# Output of a DFT surrogate for real and hypothetical materials

Within ML-r²SCAN+rVV10 and PBEsol+U, CrAsSe3 (R-3) is found to have a static permittivity of 16.9.